Compound & Symmetry & Case & Theory & Remark & Result \\
\hline
PrOI(001) [P4/nmm] with a LiPb(10$\bar{1}$1) [R$\bar{3}$m] overlayer, coincidence cell 2 & - & - & ML-r2SCAN+rVV10 with HSE06 band edges & this method failed a lab check; 4f levels left out & n-type Schottky barrier height 0.64 eV \\
BaN$_2$Si & Cmce & Zn-on-Si substitution ($\mathrm{Zn_{Si}}$) & ML-r2SCAN with HSE06 band edges & further charges may be stable & (0/-) acceptor level above the valence band 0.81 eV \\
Na$_2$O$_4$Zn$_3$ & C2/m & - & ML-r2SCAN+U & - & G-modulus 33.0 GPa \\
CoSb on AlGaN2(0001) & - & - & ML-r2SCAN with HSE06 band edges & this method failed a lab check & n-type Schottky barrier height 1.34 eV \\
Hf$_5$N$_{12}$Sc$_5$Ta$_2$ & C2/m & (201) surface & ML-r2SCAN meta-GGA & - & surface energy γ 1.87 J/m2 \\
AgMoPdPt & P4mm & - & ML-r2SCAN meta-GGA & - & enthalpy of formation -0.15 eV per atom \\
O$_5$V$_4$ & P$\bar{3}$1m & - & ML-r2SCAN and PBEsol+U & - & static dielectric constant κ 19.3 \\
In$_{0.5}$Ga$_{0.5}$As$_{0.3125}$P$_{0.6875}$/Si$_{0.9375}$Ge$_{0.0625}$ heterojunction, pseudomorphic on Si(001) & - & - & ML-HSE06+SOC & this method failed a lab check & E$_c$(Si$_{0.9375}$Ge$_{0.0625}$) - E$_c$(In$_{0.5}$Ga$_{0.5}$As$_{0.3125}$P$_{0.6875}$) -0.27 eV \\
amorphous Si0.6Zr0.4O2 on monolayer MoS2 & - & - & ML-r2SCAN with hybrid band edges & a learned potential made the glass; this method failed a lab check & conduction band offset (CBO, barrier for electrons) 2.40 eV \\
CoMn & P4/nmm & (110) surface & ML-r2SCAN meta-GGA & - & r²SCAN adsorption energy of H -0.72 eV \\
BiOI(001) [P4/nmm]/Ba$_2$SnO$_4$(001) [I4/mmm] interface & - & - & ML-r2SCAN+rVV10 & this method failed a lab check & work of interfacial separation 0.30 J/m2 \\
CoFO & Pnma & - & ML-r2SCAN+U & - & hole effective mass m$_h$* 6.1 m₀ \\